Estimates for ideal, clean interfaces

tetragonal pentatantalum trisilicide (110)/rhombohedral PdCoO₂(0001) junction by estimated r2SCAN+rVV10 => work of separation 5.8 J/m^2
monoclinic tantalum ditelluride (201̄)/tetragonal titanium trialuminide (001) junction by estimated r2SCAN+rVV10 => work of separation 1.28 J/m^2
full-Heusler Co₂MnAl(100)/cubic rubidium sulfide (110) junction by estimated r2SCAN+rVV10 (remark: this method failed a lab check: work of separation) => work of separation 0.91 J/m^2
rhombohedral RbTbSe₂(101̄4)/rhombohedral RbNdSe₂(101̄4) junction by estimated r2SCAN+rVV10 => work of separation 0.96 J/m^2
monoclinic titanium monoxide (201̄)/hexagonal yttrium disilicide (101̄0) junction by estimated r2SCAN+rVV10 => work of separation 2.49 J/m^2
Pm-3m TiIr3(100) on Pm-3m VIr3(110) by estimated r2SCAN+rVV10 => work of separation 5.93 J/m^2
tetragonal diplatinum silicide (100)/B2 NdCd(100) junction by estimated r2SCAN+rVV10 => work of separation 3.64 J/m^2
Fm-3m PrH2(111) on P63/mmc Hf(0001) by estimated r2SCAN+rVV10 => work of separation 2.24 J/m^2
Pm-3n Mo3Ge(100) on P6222 NbGe2(10-10) by estimated r2SCAN+rVV10 => work of separation 4.14 J/m^2
hexagonal LiPd(101̄1)/fcc copper(100) junction by estimated r2SCAN+rVV10 => work of separation 2.73 J/m^2
cubic SnF₃(110)/rhombohedral RbErS₂(101̄4) junction by estimated r2SCAN+rVV10 => work of separation 0.61 J/m^2
tetragonal titanium hydride (101)/4H silicon carbide (101̄0) junction by estimated r2SCAN+rVV10 (remark: this method failed a lab check: work of separation) => work of separation 2.59 J/m^2